Machine-learning estimates, not calculations

## trigonal Ta2C(0001) on B2 TiRe(110)
ML-r2SCAN+rVV10 results
W_sep: 6.01 J/m^2

## fcc Au(110) on cubic PtAl(100)
ML-r2SCAN+rVV10 results
W_sep: 2.47 J/m^2

## P63/mmc Sr(0001) on P4/mmm MnPd(110)
ML-r2SCAN+rVV10 results
W_sep: 2.07 J/m^2

## Cmce FeSi2(110) on R-3m LaCuO2(01-12)
ML-r2SCAN+rVV10 results
W_sep: 2.09 J/m^2

## orthorhombic Sr3GeO(010) on hexagonal BeO(11-20)
ML-r2SCAN+rVV10 results
W_sep: 1.06 J/m^2

## cubic Co2MnSi(111) on hexagonal MoC(10-10)
ML-r2SCAN+rVV10 results
W_sep: 4.81 J/m^2

## Rh(111)/ZnTiO3(0001) interface
ML-r2SCAN+rVV10 results
remark: this method failed a lab check: a work of adhesion's change between two substrates
W_sep: 1.39 J/m^2

## P-AuBr(001) on orthorhombic BaZnF4(010)
ML-r2SCAN+rVV10 results
W_sep: 0.21 J/m^2

## cubic CeO2(110) on cubic SiC2N4(110)
ML-r2SCAN+rVV10 results
W_sep: 0.62 J/m^2

## cubic Cs2GeF6(111) on hexagonal Ba4Ta2O9(0001)
ML-r2SCAN+rVV10 results
W_sep: 0.39 J/m^2

## tetragonal NbP(001) on tetragonal V5Si3(100)
ML-r2SCAN+rVV10 results
W_sep: 5.85 J/m^2

## cubic YbHg(111) on cubic TiN(100)
ML-r2SCAN+rVV10 results
W_sep: 1.45 J/m^2

## CsCl-type PrCd(110) on tetragonal W5Si3(110)
ML-r2SCAN+rVV10 results
W_sep: 2.79 J/m^2

## rhombohedral MoS2(0001) on tetragonal La2O2Te(103)
ML-r2SCAN+rVV10 results
W_sep: 0.44 J/m^2

## bcc Li(111) on hexagonal Tm(0001)
ML-r2SCAN+rVV10 results
W_sep: 1.53 J/m^2

## fcc Ag(111) on hexagonal Hf5Si3(0001)
ML-r2SCAN+rVV10 results
W_sep: 2.78 J/m^2

## perovskite Ti3AlC(100) on tetragonal Ni2B(110)
ML-r2SCAN+rVV10 results
W_sep: 4.15 J/m^2

## antifluorite Ir2P(110) on hexagonal Zr5Ge3(10-10)
ML-r2SCAN+rVV10 results
W_sep: 4.46 J/m^2

## hexagonal Co(0001) on monoclinic TiO(201)
ML-r2SCAN+rVV10 results
W_sep: 3.34 J/m^2

## P63/mmc Tb(0001) on P63/mmc Ti2AlN(0001)
ML-r2SCAN+rVV10 results
W_sep: 3.14 J/m^2

## Cu3Au(111)/InTaO4(010) interface
ML-r2SCAN+rVV10 results
remark: this method failed a lab check: a work of adhesion's change between two substrates
W_sep: 1.37 J/m^2

## orthorhombic RuB2(110) on cubic TmMg(100)
ML-r2SCAN+rVV10 results
W_sep: 3.64 J/m^2

## Ti(0001)/IrO2(101) interface
ML-r2SCAN+rVV10 results
remark: this method has passed no lab check, and failed one on pairs that react
W_sep: 7.01 J/m^2

## tetragonal Pt3Ge(211) on hexagonal Co(10-10)
ML-r2SCAN+rVV10 results
W_sep: 3.51 J/m^2